These calculated values have been blurred a little, so none is exact

formula  space group  system  functional  remark  binding energy of the complex (isolated defects minus complex) for Al_Hf^0 + Mg_Hf^0 → (Al_Hf-Mg_Hf)^0 [eV]
monoclinic HfO2  P21/c  Al on Hf's site next to Mg on Hf's site  approximate HSE06 hybrid DFT  the host may rearrange around Al_Hf–Mg_Hf(0)  1.25